ML-r2SCAN+rVV10 with HSE06 band edges predicts that P42/mnm GeO2(110) on Fm-3m NaCl(110) has a VBO (film − the substrate) of -0.07 eV. ML-r2SCAN+rVV10 with HSE06 band edges gives Fm-3m HgF2(111) on Fd-3m N(111), fit 2 a VBO (film − the substrate) of -0.01 eV. ML-r2SCAN+rVV10 with HSE06 band edges predicts that the NaHF2 (01-12)/ScNiSb (110) interface has a VBO (film − the substrate) of -7.25 eV. ML-r2SCAN+rVV10 with HSE06 band edges gives the Mg2Si (110)/ErNiSb (110) interface (remark: 4f levels left out) a VBO (film − the substrate) of -0.29 eV. ML-r2SCAN+rVV10 with HSE06 band edges gives P-3m1 MgI2(0001) on Pna21 LiB3O5(100) a VBO (film − the substrate) of 2.71 eV. ML-r2SCAN+rVV10 with HSE06 band edges predicts that the SrZn2P2 (0001)/Si (110) interface, coincidence cell 3 has a VBO (film − the substrate) of -0.08 eV. ML-r2SCAN+rVV10 with HSE06 band edges gives the PrOBr (001)/CuInS2 (101) interface (remark: 4f levels left out) a VBO (film − the substrate) of -1.85 eV. ML-r2SCAN+rVV10 with HSE06 band edges predicts that the SrO (100)/cubic GaN (110) interface has a VBO (film − the substrate) of -0.74 eV. ML-r2SCAN+rVV10 with HSE06 band edges gives the SnF4 (001)/Cu2GeSe3 (010) interface, coincidence cell 2 a VBO (film − the substrate) of -5.12 eV. ML-r2SCAN+rVV10 with HSE06 band edges gives the SiO2 (001) [P4_12_12]/YOF (01-12) interface, coincidence cell 2 a VBO (film − the substrate) of -0.91 eV. ML-r2SCAN+rVV10 with HSE06 band edges gives the RbTbS2 (10-14)/AlInP2 (100) [zincblende (110)] interface, coincidence cell 4 (remark: 4f levels left out) a VBO (film − the substrate) of -0.92 eV. ML-r2SCAN+rVV10 with HSE06 band edges predicts that the Al5C3N (0001)/hexagonal MoTe2 (0001) interface has a VBO (film − the substrate) of 0.23 eV.